At the ML-r2SCAN+rVV10 level, Pd(111) on KCl(110) (rock salt structure) (remark: this method failed a lab check) shows a work of separation of 0.61 J/m².
At the ML-DFT (r2SCAN) level, orthorhombic CrF2SeSn (space group #38) shows a shear modulus of 21.7 GPa.
According to ML-r2SCAN+rVV10, SmBe2YS5 (space group Amm2) (remark: 4f levels left out) has an estimated band gap of 1.25 eV.
At the ML-r2SCAN+rVV10 with HSE06 band edges level, Fm-3m LaMg3(110) on Fm-3m BaS(100) (remark: this method failed a lab check) shows an electron barrier of 0.22 eV.
According to ML-RPBE, the (10-12) facet of trigonal PdCu2 intermetallic (space group #164) has an adsorption energy of H by RPBE of -0.18 eV.
At the ML-HSE06 + SOC level, the GaAs0.4375Sb0.5625/Al0.5625Ga0.4375As0.1875Sb0.8125 heterojunction, coherently strained to (001)-oriented GaSb (remark: this method failed a lab check) shows an electron barrier from the first layer into the second of 0.74 eV.
At the ML-r2SCAN+D3 level, amorphous Te67As24Ge9 (remark: a learned potential made the glass) shows a formation energy of 0.11 eV/atom.
At the ML-DFT (r2SCAN) level, orthorhombic Pd7Pt14Si2Sn6Te (space group #63) shows a plasma frequency of 2.80 eV.
At the ML-DFT (r2SCAN) level, TaMoSnC (space group P-3m1) shows an energy of formation of -0.22 eV per atom.
According to ML-DFT (r2SCAN), Y3Ga4In2 (space group C2/m) has a plasma frequency of 3.75 eV.
According to ML-DFT (r2SCAN), a neutral Y monovacancy (VY) in monoclinic Ba12La3YMg16 intermetallic (space group #12) (in the yttrium-rich limit) has a defect formation energy of 1.23 eV.
At the ML-r2SCAN+rVV10 with HSE06 band edges level, Im-3m Li(110) on Pmn21 Cu3PSe4(010) (remark: this method failed a lab check) shows an electron barrier of 0.33 eV.